All results below come from a machine-learned surrogate that estimates what the named method would give; none is a calculation or measurement. Some random noise has been added.

The ML-HSE06 prediction for the defect-pair binding energy (all species neutral, positive for attraction) of a complex of an interstitial Nb atom and a single Fe interstitial at nearest-neighbour separation in litharge-type SnO is -0.2 eV.
The binding energy for a complex of P at a site normally held by O and a single W interstitial at nearest-neighbour separation in In2O3 (Ia-3) (remark: all defects neutral), according to ML-HSE06, is about 2.4 eV.
Question: For Ta at a site normally held by In with the C interstitial as its nearest neighbour in zinc-blende InP, what is the neutral-state binding energy in ML-HSE06? Answer: 2.65 eV.
Question: For a single Cd atom replacing Si paired with Al substituting for Si at nearest-neighbour distance in β-Si3N4, what is the pair binding strength (energy by which the neutral pair lies below its separate neutral constituents) in ML-HSE06? Answer: -0.05 eV.
For the pairwise binding energy for Y occupying one C site adjacent to the Zn-on-C substitution in diamond (remark: all defects neutral), the ML-HSE06 value is 3.5 eV.
Result for Ni at a site normally held by W in the first coordination shell of an extra O atom between lattice sites in bulk 2H-WSe2, ML-HSE06 level, binding energy (energy released when two neutral defects form a neutral pair): 0.4 eV.
Next is Ni at a site normally held by Ca and a single P atom replacing Ca on neighbouring sites in CaF2 (Fm-3m), where ML-HSE06 puts the pair binding energy (energy of the isolated neutral defects minus that of the neutral pair) at about 1.6 eV.
At the ML-HSE06 level, the neutral-pair binding energy (positive when the pair is more stable than its separate neutral parts) for a defect pair in θ-Al2O3 with substitutional P on the O site next to a single Sc atom replacing Al is about 0.01 eV.
Within the ML-HSE06 approximation, the binding energy (drop in energy from two distant neutral defects to one neutral pair) for the nearest-neighbour pair of O at an interstitial site and interstitial Fe in MoS2 (P63/mmc) takes the value 0.9 eV.
